Predictions of a model fitted to DFT for materials that may not exist

| Crystal | Space group | Method | Spin polarisation of current [%] |
|---|---|---|---|
| BaGdO3 | R-3c | ML-DFT (r2SCAN) | 100 |
| Ti4Ru5Si | Pmma | ML-DFT (r2SCAN) | 6 |
| Sc3CuAl3Ge2 | P1 | ML-DFT (r2SCAN) | 3 |
| CuMnFe2 | P4/mmm | ML-DFT (r2SCAN) | 54 |
| ZnCuRhAu | R3m | ML-DFT (r2SCAN) | 18 |
| La2NiHgTe2Pd7 | I-4m2 | ML-r²SCAN+rVV10 | 10 |
| CaNbScIr2 | I-4m2 | ML-DFT (r2SCAN) | -4 |
| Ta4PtRu3 | P-31m | ML-DFT (r2SCAN) | 6 |
| Ti3Ir2CuMnAl2 | Amm2 | ML-DFT (r2SCAN) | 1 |
| FeOs4Ni4 | I4/mmm | ML-DFT (r2SCAN) | 0 |
| ZnCu7Ag2Pd3Au5 | I4/mmm | ML-DFT (r2SCAN) | 21 |
| Ge14MnZn | P-6m2 | ML-DFT (r2SCAN) | 0 |
| Ba4ScRe2O12 | R-3m | ML-DFT (r2SCAN) | 100 |
| Y5Fe22Pd7 | P-1 | ML-DFT (r2SCAN) | 64 |
| Sr2Y3Co4GeO15 | R3m | ML-r²SCAN+U | 96 |
| La3Al11Zn18Fe21 | C2/m | ML-DFT (r2SCAN) | 56 |
| CrMnN2 | I41/amd | ML-DFT (r2SCAN) | 9 |
| TiVMnRh | F-43m | ML-DFT (r2SCAN) | 28 |
| MgZr2Sc20Cu | I4/mmm | ML-DFT (r2SCAN) | 0 |
| NiPtTe4 | C2/m | ML-r²SCAN+rVV10 | 16 |
| Ag9Bi4Mo3Ru2 | Fm-3m | ML-r²SCAN+rVV10 | 9 |
| MoPt6Al | P4/mmm | ML-DFT (r2SCAN) | 30 |
| Cu2CrV3(PO4)6 | P1 | ML-r²SCAN+U | 100 |
| TiNbVPd | F-43m | ML-DFT (r2SCAN) | -12 |
| Fe2Ca2NiCuAl2 | P-4m2 | ML-DFT (r2SCAN) | 40 |
| Ni2NbAl | Fm-3m | ML-DFT (r2SCAN) | 6 |
| Ni2CoSn | Fm-3m | ML-DFT (r2SCAN) | 62 |
| NbAlGaPd10Ru | P4/mmm | ML-DFT (r2SCAN) | 6 |
| Cd2Co3Ga5 | Ibam | ML-DFT (r2SCAN) | 40 |
| VMnRuOs | P4/mmm | ML-DFT (r2SCAN) | 0 |
| Cu2SnSe2S | Cmc21 | ML-r²SCAN+rVV10 | -1 |
| Ca8LaMn2Fe2RhW | Pmc21 | ML-DFT (r2SCAN) | 6 |